Machine-learning estimates:

ZnCdO2 (space group Pna21) was studied in ML-HSEsol, where its predicted minimum direct band gap equals 1.6 eV.
Rb9LaIn9Bi6S20 (space group Pc) was studied in ML-r²SCANh, where its predicted minimum direct band gap equals 1.2 eV.
SrNi4O5 (space group Cm) was studied in ML-HSE06, where its predicted minimum direct band gap equals 3.0 eV.
Within ML-r²SCAN+rVV10, CoSeS3 (space group C2) is found to have a predicted minimum direct band gap of 0.6 eV.
Within ML-HSE06, KNa3Ru2O12F4 (space group Pc) is found to have a predicted minimum direct band gap of 2.3 eV.
Within ML-HSE06, Ba4SnGeS8 (space group Pmc21) is found to have a predicted minimum direct band gap of 3.3 eV.
Within ML-HSE06, Tl5Ga2CuF14 (space group P-1) is found to have a predicted minimum direct band gap of 3.0 eV.
Within ML-HSE06, Mg3Ni3O4(BO3)2 (space group P1) is found to have a predicted minimum direct band gap of 1.6 eV.
Within ML-r²SCAN+U+rVV10, Si9Sn2GeCl24 (space group R-3m) is found to have a predicted minimum direct band gap of 3.4 eV.
Within ML-HSE06, SrSb2O6 (space group Fm-3m) is found to have a predicted minimum direct band gap of 3.2 eV.
Y6FeGe2S14 (space group P3) was studied in ML-HSE06, where its predicted minimum direct band gap equals 2.7 eV.
Within ML-r²SCAN+rVV10, C14H18Cl2N6O6 (space group P-1) is found to have a predicted minimum direct band gap of 3.3 eV.
Within ML-r2SCAN, Sr2CaZn2Sn2(PO4)4 (space group P1) is found to have a predicted minimum direct band gap of 2.9 eV.
Rb7NaY8Te14Se2 (space group P63/mmc) was studied in ML-r2SCAN, where its predicted minimum direct band gap equals 1.7 eV.
La2SF4 (space group P42/mnm) was studied in ML-HSE06, where its predicted minimum direct band gap equals 5.1 eV.
Within ML-HSE06, CrTeO4 (space group P2/m) is found to have a predicted minimum direct band gap of 2.0 eV.
K2MgSe2 (space group Ibam) was studied in ML-r²SCAN+rVV10, where its predicted minimum direct band gap equals 3.0 eV.
Na2SnGeAs2 (space group Pm) was studied in ML-r²SCAN+rVV10, where its predicted minimum direct band gap equals 0.7 eV.
Within ML-HSE06, Na5TcO6 (space group R-3c) is found to have a predicted minimum direct band gap of 2.8 eV.
LuH8C11Br4Cl (space group Imm2) was studied in ML-r²SCAN+rVV10, where its predicted minimum direct band gap equals 3.5 eV.
Within ML-HSE06, Sr6P2S3 (space group P-3m1) is found to have a predicted minimum direct band gap of 1.8 eV.
Within ML-HSE06, BaCo2Ru2O8 (space group R-3) is found to have a predicted minimum direct band gap of 1.9 eV.
BaZn2ReSO3F8 (space group C2/c) was studied in ML-HSE06, where its predicted minimum direct band gap equals 3.3 eV.
Ga2GeTe2 (space group P3m1) was studied in ML-HSE06, where its predicted minimum direct band gap equals 0.8 eV.